Output of a DFT surrogate for possibly hypothetical materials (not first-principles results).

Calculations on H₉Si₃N in P1̄, triclinic with ML-r2SCAN (remark: without LO-TO splitting) yield a maximum zone-center phonon frequency (no LO-TO splitting) of 2454 cm⁻¹. With ML-r²SCAN+rVV10, we obtain for CdZnTeSe in R3m, rhombohedral an average lattice thermal conductivity κ_L at 300 K without isotope scattering (Boltzmann transport equation, r2SCAN) of 6 W/(m K). With ML-BEEF-vdW, on RPBE's structures, we obtain for MgMn₃Si₂ (1 1 3̄) in C2/m, monoclinic a BEEF-vdW-computed energy of adsorption for OH of -1.3 eV. Calculations on CaInCo (0 0 1) in P4/nmm, tetragonal with ML-r2SCAN yield a work function φ of 2.8 eV. Calculations on the corundum-structured Al₂O₃(112̄0)–Na(110) interface with ML-r²SCAN+rVV10 (remark: this method failed a lab check) yield a work of separation of 0.8 J m⁻². With ML-r²SCAN+rVV10 with HSE06 band edges, we obtain for F-43m TiCoSb(110) on R-3m RbDyO2(10-14), fit 2 (remark: 4f levels left out) a valence band offset ΔE_v (positive if lower in the substrate) of 2.9 eV. Calculations on AuAl2 on Cd2SeTe(001) with ML-r2SCAN yield an interface energy per unit area of 0.7 J m⁻². Calculations on CdRuO3 in P63 with ML-HSE06 yield an optical permittivity ε_opt of 7.4. With ML-r²SCAN with HSE06 band edges, we obtain for ZrGe₂/GaSb(100) (remark: this method failed a lab check) an n-type Schottky barrier of 0.4 eV. With ML-r2SCAN, we obtain for Cu₂Na₂O₃ in Cc, monoclinic a predicted VBM–CBM gap of 0.8 eV. Calculations on amorphous Ge25As38Si37 with ML-r²SCAN+rVV10 (remark: a learned potential made the glass) yield a Young's modulus of 70 GPa. Calculations on Sr₂Mn₄Ga₂Ni₂O₁₅ in P1, triclinic (300 K) with ML-r²SCAN+U yield a k_L (no isotope scattering) of 8 W/(m K).